A machine-learned model estimated all of the following values to approximate the stated functional; they are not calculations or measurements. Some random noise has been added.

For the first-neighbour pair formed by the V_Se defect and Cl at a site normally held by Se in monolayer WSe2 (remark: all defects neutral), the pair binding energy expected from surrogate HSE06 is 1.2 eV.
Evaluating the work of separation (relaxed separated slabs minus the joined interface, per unit area, with the impurity on its preferred side) for TiN(001) in contact with MoSi2(001) (molybdenum disilicide structure) across an interface containing 2.4e14 Cr atoms per square centimetre (remark: not checked against measurements) with surrogate r2SCAN gives about 1.5 J/m².
Result for one Cu atom in an interstitial position trapped by the vacancy-dopant cluster Te3V in Si (Fd-3m) (remark: all defects neutral), surrogate HSE06 level, binding energy of the added interstitial: about 2.1 eV.
Going by surrogate r2SCAN, the best-site segregation energy for an interface between Hf5Ge3 and Si(111) containing an interstitial Nb atom (remark: an idealized interface) should be -2.9 eV.
Density functional theory with surrogate HSE06 puts the attachment energy (one extra neutral interstitial joining a neutral cluster, positive if bound) for Li at an interstitial site bound to a dopant-vacancy complex of composition Zn2V in silicon at 1.4 eV.
Checked the surrogate HSE06 total cluster binding energy for the SbMgV cluster in Si (Fd-3m) (remark: all defects neutral) and got 3.93 eV.
Going by surrogate HSE06, the interstitial-to-cluster binding energy for the GaV cluster in Si (Fd-3m) after capturing interstitial Na (remark: all defects neutral) should be 2.6 eV.
For the VGe2/SiGe(001) interface with Zn substituting for Si (remark: an idealized interface), the interface segregation energy at the surrogate r2SCAN level of theory is -1.0 eV.
If surrogate HSE06 is used for the complex formed when the Na interstitial joins a dopant-vacancy complex of composition In4V in Ge (Fd-3m), the resulting interstitial trapping energy (energy before capture minus energy after, neutral charge states throughout) is about 0.9 eV.
Result for the Na interstitial directly beside B occupying one Ge site in SiGe, ordered as zinc blende (the real alloy is random) (remark: all defects neutral), surrogate HSE06 level, pairwise binding energy: 1.1 eV.
The surrogate r2SCAN prediction for the segregation energy (energy change on moving the dopant from inside the semiconductor to its most stable interface site) of one Ag atom in an interstitial position at the interface between TiAl3 and Si(111) (remark: an idealized interface) is -2.6 eV.
If surrogate r2SCAN is used for the ReSi/Si(111) heterointerface hosting the F interstitial (remark: an idealized interface), the resulting dopant segregation energy is about -1.7 eV.
